YBeGeBr (space group No. 156) was studied in ML-DFT-r2SCAN, where its hole mass (in the ab plane) equals 0.40 m_e.

ZnInGaS4 (space group No. 112) was studied in ML-DFT-r2SCAN, where its elastic constant (C12) equals 34 GPa.

Within ML-DFT-r2SCAN, Nb14InGa4Mo2PtF2 (space group No. 99) is found to have an absorption of a small sphere in water (400 to 700 nm) of 11.2 μm²/μm³.

Within ML-r2SCAN+rVV10, Pnma LaAsTe(101)/C2/m CuAl(001), lattice match 4 is found to have a shortest distance across of 2.49 Å.